Estimates from a network trained on simulations for real and hypothetical materials (not first-principles results).

Crystal & Symmetry & System & Method & Remark & Result \\
\hline
Zn4Au2Cd9O14 & C2/m & point defect v_{O} & ML-DD-RSH-CAM & further charges may be stable & transition level above valence band (0/-1) 1.92 eV \\
Ti2VO6 & P42/mnm & - & ML-GW (G0W0@r²SCAN) & - & predicted band gap 1.50 eV \\
amorphous SiO2/HfO2 with a mixed-oxide dipole layer (50% Ba, 50% V) & - & - & ML-r²SCAN & a learned potential made the glass; this method failed a lab check; the HfO2 is largely crystalline & threshold shift -0.775 V \\
In3ZnPSe4 & P1 & - & ML-r²SCAN and r²SCAN+rVV10 & - & static dielectric constant 10.6 \\
Al0.0625Ga0.9375As0.3125P0.6875/In0.375Al0.625P on Si(001) & - & - & ML-HSE06 + spin-orbit coupling & this method failed a lab check & electron barrier from the first layer into the second -0.25 eV \\
Ru & P63/mmc & dilute Mn solute & ML-r²SCAN & - & heat of solution from its element 0.14 eV \\
LaScO3/Y0.5Bi0.5Al0.25Sc0.75O3 heterostructure grown on PbTiO3(001) & - & - & an ML model of a dielectric-dependent hybrid + spin-orbit coupling & this method failed a lab check & electron barrier from the first layer into the second -1.17 eV \\
LiGa3P2Se2 & P-4m2 & Li and Ga on each other's sites, charge: 0 & ML-r²SCAN & - & energy to exchange two nearby atoms 1.10 eV \\
Li3TaO4 (trilithium tantalate) & P2/c & point defect O_{i}, at the allowed chemical potentials that minimize its formation energy & ML-r²SCAN with HSE06 band edges & further charges may be stable & formation energy with Fermi level in mid gap 2.64 eV \\
Na2CuPd2O6 & C2/m & - & ML-r²SCAN+U & - & mean electron effective mass 2.9 electron masses \\
Al8Mn4Tb & I4/mmm & - & ML-r²SCAN & 4f levels left out & predicted band gap 0.00 eV \\
Ge14H32N2O8P2 & Pm & - & ML-r²SCAN+rVV10 & - & predicted band gap 3.76 eV \\
C2H2ClN3 & Pca21 & (010) surface & ML-r²SCAN+rVV10 & - & surface energy 0.16 J/m² \\
AcIn2TlBr6 & R3 & - & ML-HSE & - & electronic permittivity 3.91 \\
BaAs2O6 & C2/c & N on O's site, in the growth that favours it most & ML-r²SCAN with HSE06 band edges & further charges may be stable & formation energy with Fermi level in mid gap 3.81 eV \\
LiCr3BrCl7 & Pmmn & - & ML-HSE & - & predicted band gap 0.15 eV \\